Machine-learning estimates, not calculations

According to ML-HSE06, As on N's site next to C on N's site in Si2N2O in Cmc21 (remark: shallow levels aren't counted) has a transition level below conduction band (+2/+1) of 6.15 eV.
At the ML-HSE06 level, a pair made of the C interstitial and the Be interstitial in rutile GeO2 in P42/mnm shows a binding energy (positive if they attract) (Be_i(+2) + C_i(0) + e⁻ → Be_i–C_i(+1)) of 1.62 eV.
At the surrogate r2SCAN level, Fe migration by the vacancy mechanism in HfO2 in Pca21 (polar orthorhombic, on Hf's site, paired with a vacancy of Hf, charge -3) shows a migration barrier of 2.73 eV.
According to ML-estimated HSE06, a pair made of the K interstitial and substitutional Pt in diamond cubic Si has a binding energy (positive if they attract) (Pt_Si(-1) + K_i(+1) → Pt_Si–K_i(0)) of 0.62 eV.
At the ML-estimated HSE06 level, a pair made of the Mn interstitial and Si-site Sb in 4H-SiC shows a binding energy (positive if they attract) (Sb_Si(+1) + Mn_i(0) → Sb_Si–Mn_i(+1)) of 0.06 eV.
At the ML-estimated HSE06 level, a pair made of a Cd monovacancy and Cd-site Al in zinc blende CdTe in F-43m shows a binding energy (positive if they attract) (Al_Cd(+1) + v_Cd(-2) → Al_Cd–v_Cd(-1)) of 0.65 eV.
At the estimated HSE06 level, a pair made of substitutional Ge and substitutional Co in diamond (C) shows a binding energy (positive if they attract) (Co_C(0) + Ge_C(0) → Co_C–Ge_C(0)) of -0.81 eV.
At the ML-HSE06 level, In on Zr's site next to Na on Zr's site in monoclinic ZrO2 in P21/c shows a binding energy (positive if they attract) (In_Zr(0) + Na_Zr(-1) → In_Zr–Na_Zr(-1)) of 0.83 eV.
According to ML-predicted HSE06, a pair made of the Li interstitial and Si-site C in α-quartz SiO2 has a binding energy (positive if they attract) (C_Si(0) + Li_i(0) → C_Si–Li_i(0)) of 1.89 eV.
According to estimated HSE06, C on O's site next to Lu on Al's site in alpha-Al2O3 in R-3c (remark: shallow levels aren't counted) has a transition level above valence band (0/-1) of 3.92 eV.
According to surrogate HSE06, a pair made of Ga-site Mn and Ga-site K in wurtzite GaN in P63mc has a binding energy (positive if they attract) (between neutral defects) of 1.32 eV.
According to ML-estimated HSE06, a pair made of a N monovacancy and Si-site Zn in beta-Si3N4 has a binding energy (positive if they attract) (Zn_Si(-2) + v_N(+1) → Zn_Si–v_N(-1)) of 3.12 eV.
According to ML-r2SCAN, Mo_i migration in β-Ga2O3 (singly positive) has a migration barrier of 0.64 eV.
According to estimated HSE06, a pair made of N-site O and B-site Fe in h-BN has a binding energy (positive if they attract) (Fe_B(-1) + O_N(-1) → Fe_B–O_N(-2)) of 2.38 eV.
According to ML-estimated HSE06, a pair made of O-site Si and In-site C in bixbyite In2O3 in Ia-3 has a binding energy (positive if they attract) (C_In(+1) + Si_O(+4) → C_In–Si_O(+5)) of 2.06 eV.
At the ML-predicted r2SCAN level, C_i migration in rock salt MgO (doubly negative) shows a migration barrier of 2.23 eV.
At the estimated HSE06 level, a pair made of W-site In and W-site Cu in tungstenite (WS2) in P63/mmc shows a binding energy (positive if they attract) (Cu_W(0) + In_W(-1) → Cu_W–In_W(-1)) of 0.38 eV.
According to ML-predicted HSE06, a pair made of Ga-site Y and As-site Br in CuAu-I ordered InGaAs2 (ordered alloy phase) has a binding energy (positive if they attract) (Br_As(+2) + Y_Ga(0) + e⁻ → Br_As–Y_Ga(+1)) of 0.26 eV.
At the surrogate HSE06 level, a pair made of Al-site Y and N-site S in wurtzite AlN in P63mc shows a binding energy (positive if they attract) (S_N(+1) + Y_Al(0) → S_N–Y_Al(+1)) of -0.08 eV.
At the ML-HSE06 level, a pair made of the Ni interstitial and the Co interstitial in tetragonal ZrSiO4 in I41/amd shows a binding energy (positive if they attract) (Co_i(-1) + Ni_i(0) → Co_i–Ni_i(-1)) of 0.7 eV.
According to ML-HSE06, a pair made of Hf-site Si and Zr-site Ag in monoclinic HfZrO4 in Pc (ordered alloy phase) has a binding energy (positive if they attract) (Ag_Zr(-1) + Si_Hf(0) → Ag_Zr–Si_Hf(-1)) of 0.97 eV.
According to ML-predicted HSE06, B on La's site next to Ga on O's site in hexagonal La2O3 in P-3m1 has a binding energy (positive if they attract) (B_La(0) + Ga_O(-1) → B_La–Ga_O(-1)) of 2.11 eV.
According to ML-predicted HSE06, a pair made of the N interstitial and Ge-site Sn in zinc blende SiGe (ordered alloy phase) has a binding energy (positive if they attract) (between neutral defects) of 0.17 eV.
According to ML-r2SCAN, Cu_i migration in zinc blende BAs (net charge 0) has a migration barrier of 1 eV.